Mn3Zr5C8 (space group R-3m) was studied in ML-DFT-r2SCAN, where its enthalpy of formation equals -0.55 eV atom⁻¹.
Within ML-r²SCAN+rVV10, Sc(0001) on KTaO3(110) (cubic perovskite structure) (remark: this method failed a lab check) is found to have a separation work of 2.49 J/m².